# Estimates from a network trained on simulations (not simulated directly)

Mg3SiB4 (space group P-6m2) / ML-DFT (PBEsol) / resistivity ρ at 300 K: 8.6 μΩ cm
Fe7 Rh1 (space group Im3̄m) / ML-DFT (PBEsol) / resistivity ρ at 300 K: 7.7 μΩ cm
Ge1 N5 (space group P6̄2m) / ML-DFT (r2SCAN) / resistivity ρ at 300 K: 43.5 μΩ cm
Cu1 Ir1 La1 (space group Imm2) / ML-DFT (PBEsol) / resistivity ρ at 300 K: 44.6 μΩ cm